Estimates from a network trained on simulations for real and hypothetical materials

ML-r²SCAN gives tetragonal Au2CdF8 (I422, no. 97) a Debye temperature θD of 227 K.
ML-r2SCAN+U gives W2SeO3 (R-3) a Debye temperature θD of 275 K.
ML-r²SCAN predicts that hexagonal Cu2Ga10Mg2CaSi4 (P6/mmm, no. 191) has a Debye temperature θD of 271 K.
ML-r²SCAN predicts that CaSnRu10S8 (Pmm2) has a Debye temperature θD of 386 K.
ML-r²SCAN gives monoclinic AlGaBaS4 (C2, no. 5) a Debye temperature θD of 267 K.
ML-r²SCAN gives trigonal Zn8TiZr3 (P3m1, no. 156) a Debye temperature θD of 411 K.
ML-r²SCAN predicts that monoclinic GaAgGe2O6 (C2/c, no. 15) has a Debye temperature θD of 295 K.
ML-r²SCAN predicts that tetragonal Pb2Ir (I4/mcm, no. 140) has a Debye temperature θD of 176 K.
ML-r²SCAN predicts that monoclinic MgBr2S8 (P2_1/c, no. 14) has a Debye temperature θD of 193 K.
ML-r²SCAN predicts that hexagonal InPtEr (P-62m, no. 189) has a Debye temperature θD of 209 K.
ML-r²SCAN gives hexagonal Zn4Ta3Ge2 (P-62m, no. 189) a Debye temperature θD of 343 K.
ML-r²SCAN predicts that tetragonal InZn3Ni12 (P4/mmm, no. 123) has a Debye temperature θD of 431 K.
ML-r2SCAN+rVV10 predicts that trigonal Ta3FBr7 (P3m1, no. 156) has a Debye temperature θD of 185 K.
ML-r²SCAN gives Ni2KIn2 (P4/mbm) a Debye temperature θD of 254 K.
ML-r²SCAN gives hexagonal Al16Pd7Hf6 (P6_3/mmc, no. 194) a Debye temperature θD of 431 K.
ML-r²SCAN gives Mo3Mn3B4 (Amm2) a Debye temperature θD of 729 K.
ML-r²SCAN gives orthorhombic Ca3B4Si4 (Immm, no. 71) a Debye temperature θD of 671 K.
ML-r²SCAN predicts that O2Pt3Al5 (Cmc21) has a Debye temperature θD of 349 K.
ML-r2SCAN+rVV10 predicts that orthorhombic InBiSn2Se5 (Cmc2_1, no. 36) has a Debye temperature θD of 170 K.
ML-r2SCAN+U gives monoclinic GaMn2HoB2O9 (P2_1/c, no. 14) a Debye temperature θD of 585 K.
ML-r2SCAN+U predicts that MgEu2(PO4)2F2 (P-1) has a Debye temperature θD of 472 K.
ML-r²SCAN predicts that orthorhombic Pd3Hg3GaZn2Al3 (Pmm2, no. 25) has a Debye temperature θD of 209 K.
ML-r²SCAN gives orthorhombic AuPtPdRh (Pmmm, no. 47) a Debye temperature θD of 269 K.
ML-r2SCAN+rVV10 gives NaGe2N3 (Cmc21) a Debye temperature θD of 610 K.
ML-r²SCAN predicts that tetragonal Rh4La2SbAs3 (P-4m2, no. 115) has a Debye temperature θD of 279 K.
ML-r2SCAN+U gives triclinic NiAlCa2O6 (P-1, no. 2) a Debye temperature θD of 665 K.
ML-r2SCAN+rVV10 predicts that orthorhombic Ga5LiSe8 (Pca2_1, no. 29) has a Debye temperature θD of 236 K.
ML-r²SCAN gives Mg7Sc14FeCo2Pd14 (P4/mbm) a Debye temperature θD of 313 K.
ML-r²SCAN predicts that tetragonal CuSn2TeO6 (I4/m, no. 87) has a Debye temperature θD of 307 K.
ML-r²SCAN predicts that Li2RbAlF6 (P21/c) has a Debye temperature θD of 376 K.
ML-r²SCAN predicts that Ba2MgPd4Hf3 (P-4m2) has a Debye temperature θD of 173 K.
ML-r²SCAN gives orthorhombic GaIrGe2 (Pmc2_1, no. 26) a Debye temperature θD of 349 K.